Approximate values from a learned model for materials that may not exist (not calculations).

TiB on AlGaN2(000-1) | ML-r²SCAN | specific interfacial energy: -0.24 J m⁻²
Ge2 O9 Tl6 Zr1 [P-1] | ML-r²SCAN (remark: without LO-TO splitting) | highest phonon wavenumber at q = 0 (without LO–TO splitting): 789 cm⁻¹
Mn4 U1 Zr3 [I2_12_12_1] | ML-r²SCAN | bulk modulus: 73 GPa
ordered Sr1.75Ca0.25SiAu3 [P-3] | ML-r²SCAN | ħω_p: 2.59 eV
Cs2Tl2TiO4 [P-1] | ML-r²SCAN | high-frequency dielectric constant ε_∞: 3.96
Ag2 O9 Pb1 Y2 [Pm] | ML-HSE | high-frequency dielectric constant ε_∞: 5.92
film of Cu(001) on Bi2O3(−101) | ML-r2SCAN+rVV10 with HSE06 band edges | φ_Bn: 1.40 eV
Ga0.125In0.875As/Cd0.625Mg0.375S0.6875Se0.25Te0.0625 heterostructure, (001) orientation, at the in-plane lattice constant of InP | ML-HSE06 with spin–orbit coupling (remark: this method failed a lab check) | conduction-band offset (Cd0.625Mg0.375S0.6875Se0.25Te0.0625 minus In0.875Ga0.125As): 0.57 eV
Ca1 Gd3 Pd8 Tb4(103) surface [I4mm] | ML-r²SCAN | electron work function: 3.12 eV
CaZr2GaB [Imma], (001) surface | ML-r²SCAN | electron work function: 2.70 eV
Al1 Mg5 Ni2 O9 Y3 [Amm2] | ML-r2SCAN+U | heat of formation: -2.80 eV per atom
RhSn2/Ga2AsSb(001) interface | ML-r2SCAN with HSE06 band edges (remark: this method failed a lab check) | φ_Bn: 0.18 eV
β-Ga1.5Al0.5O3/β-AlGa0.5In0.5O3 heterostructure, (010) orientation, at the in-plane lattice constant of β-Al1.5Ga0.5O3 | an ML model of a dielectric-dependent hybrid with spin–orbit coupling (remark: this method failed a lab check) | conduction-band offset (β-AlIn0.5Ga0.5O3 minus β-Al0.5Ga1.5O3): -0.62 eV
B1 Cs2 In1 Te5 [R3m] | ML-r2SCAN+rVV10 (remark: without LO-TO splitting) | highest phonon wavenumber at q = 0 (without LO–TO splitting): 571 cm⁻¹
film of MgBr2(0001) [P-3m1] on Al(100) [Fm-3m] | ML-r2SCAN+rVV10 (remark: this method failed a lab check) | work of separation per unit area: 0.25 J m⁻²
Immm Ti3B4(001) on Im-3m Mo(110), fit 3 | ML-r2SCAN+rVV10 (remark: this method failed a lab check) | work of separation per unit area: 3.96 J m⁻²
amorphous Sc64Si36 oxynitride with 33% N | ML-r²SCAN (remark: a learned potential made the glass) | estimated band gap including tail states: 3.09 eV
RbH(100) [Fm-3m] covered by NaCl(100) [Fm-3m] | ML-r2SCAN+rVV10 with HSE06 band edges | valence-band offset (NaCl minus RbH): -2.38 eV
amorphous Ge8As16Se76 | ML-r2SCAN+D3 (remark: a learned potential made the glass) | ΔE_form: -0.03 eV per atom
amorphous Mg62Al38 oxide | ML-r2SCAN with HSE06's shift (remark: a learned potential made the glass; this method failed a lab check) | estimated Tauc gap: 4.60 eV
amorphous Si0.62Nb0.38O1.05N0.76 | ML-r²SCAN (remark: a learned potential made the glass) | DC dielectric constant: 11.8
Sm1 Tl1 [Pm-3m] | ML-r²SCAN | ρ(300 K): 39.1 uOhm cm
GaSb0.125As0.875/Ga0.5625In0.4375As heterostructure, (001) orientation, at the in-plane lattice constant of GaAs | ML-HSE06 with spin–orbit coupling (remark: this method failed a lab check) | valence-band offset (GaAs0.875Sb0.125 minus In0.4375Ga0.5625As): 0.05 eV
Ta on ZnO(000-1) | ML-r2SCAN with HSE06 band edges (remark: this method failed a lab check) | φ_Bn: 0.03 eV